Estimated by a model fitted to DFT

Compound, Symmetry, Case, Theory, Migration barrier [eV]
3C-SiC, F-43m, "migration of the Co interstitial, q=+2", ML-predicted r²SCAN, 2.39
tetragonal ZrO2, P42/nmc, "vacancy-mediated Mg diffusion on the Zr sublattice, q=-6", ML-r²SCAN, 2.61
In2O3, Ia-3, "P migration by the vacancy mechanism, bixbyite, on O's site, paired with a vacancy of O, charge +1", ML-HSE06, 2.28
zircon-type ZrSiO4, I41/amd, "migration of the Sr interstitial, q=+2", ML-predicted r²SCAN, 0.46
Al2O3, R-3c, "Sb migration by the vacancy mechanism, corundum, on Al's site, paired with a vacancy of Al, charge -1", ML-r²SCAN, 2.65
Al, -, migration of the O interstitial, estimated r²SCAN, 0.85
Y2O3, Ia-3, "S migration by the interstitial mechanism, bixbyite, charge 0", estimated r²SCAN, 1.29
monoclinic HfO2, P21/c, "vacancy-mediated Se diffusion on the O sublattice, q=0", surrogate HSE06, 3.29
cadmium telluride (CdTe), -, "migration of the Sb interstitial, q=+3", surrogate r²SCAN, 1
indium phosphide (InP), -, "vacancy-mediated Re diffusion on the In sublattice, q=-1", surrogate r²SCAN, 2.25